A fitted model's guesses for known or invented materials (not first-principles results)

ML-r2SCAN run on Nd2Pd5Pb (Cmcm, #63) finished: E_f = -0.73 eV atom⁻¹
ML-r2SCAN run on La3Co4Ni2 (C2/m) finished: E_f = -0.06 eV atom⁻¹
ML-r2SCAN run on MgHf2ZrC2N2 (I4/mmm, #139) finished: E_f = -1.36 eV atom⁻¹
ML-r2SCAN run on Ba2MgGa3Sn4 (P-4m2, #115) finished: E_f = -0.43 eV atom⁻¹